ML estimates for known or invented materials:

Within ML-HSE06, Fr3Tl4AuBr12 (space group C2/m) is found to have an estimated energy gap of 0.98 eV.
CaMg2Cd3Se6 (space group R-3) was studied in ML-G0W0 with spin-orbit coupling, where its estimated energy gap equals 2.34 eV.
SrCaIn4O8 (space group R3m) was studied in ML-HSE06, where its estimated energy gap equals 2.66 eV.
Within ML-HSE06, LaZnAs (space group Cmcm) is found to have an estimated energy gap of 0.00 eV.
Within ML-HSE06, C2H6N2S (space group P-1) is found to have an estimated energy gap of 4.66 eV.
Ga2Mo2O5 (space group P-3m1) was studied in ML-HSE06, where its estimated energy gap equals 0.05 eV.
Mg3W2Mo3N10 (space group Cmcm) was studied in ML-HSE06, where its estimated energy gap equals 0.81 eV.
Within ML-HSE06, Cs2RbEuF6 (space group Fm-3m) is found to have an estimated energy gap of 5.15 eV.
Within ML-HSE06, MgCl2 (space group Pnnm) is found to have an estimated energy gap of 6.71 eV.
Sr2YNi2AlO7 (space group Ima2) was studied in ML-DD-RSH-CAM with spin-orbit coupling, where its estimated energy gap equals 4.44 eV.
MgAsTe2Br (space group R-3m) was studied in ML-HSE06, where its estimated energy gap equals 1.29 eV.
Within ML-HSE06, Sn4SbTeSe2 (space group P2/m) is found to have an estimated energy gap of 0.00 eV.